ML-r2SCAN+rVV10 predicts that bilayer NbSi2Cl2 (remark: this method failed a lab check) has an energy per unit area required to separate the layers of 0.258 J m-2.
ML-r2SCAN+rVV10 gives bilayer LiReO2F4 (remark: this method failed a lab check) an energy per unit area required to separate the layers of 0.296 J m-2.